Estimated by a model fitted to DFT

zircon, ZrSiO4, mobile interstitial Pd, q = +3; ML-estimated HSE06; migration barrier: 0.8 eV
SiC [F-43m], +1 state of Bi on the C site paired with a C vacancy, 3C; ML-HSE06; migration barrier: 6.92 eV